- Er4AuZn3 [No. 25]: ML-DFT (r2SCAN) (remark: 4f levels left out) estimated band gap Eg 0.00 eV
- CuScF5 [C2/c]: ML-DFT (r2SCAN) (remark: without LO-TO splitting) highest Γ-point phonon frequency 599 cm⁻¹
- MgZnSe2 [No. 115], migration of the Mg vacancy, ion charge: 2, path: the easiest: ML-HSE06 on a learned potential's paths E_mig 0.85 eV
- Pd5In3 on Si(111): ML-DFT (r2SCAN) interface energy per unit area 0.24 J/m²
- orthorhombic YGe(111)/trigonal Pr2O3(0001) stack: ML-r2SCAN+rVV10 (remark: this method failed a lab check) separation work 1.31 J/m²
- film of crystalline AuCrN2 on a-Al2O3, interfacial oxygen 2 nm⁻²: ML-DFT (r2SCAN) (remark: a learned potential made the glass; this method failed a lab check) metal gate effective work function 4.81 eV
- Rb2GeSe3 [No. 12]: ML-hybrid DFT (HSE06) estimated band gap Eg 2.50 eV
- I41/amd YSi2(001) on Fd-3m Si(100): ML-r2SCAN+rVV10 (remark: this method failed a lab check) separation work 2.13 J/m²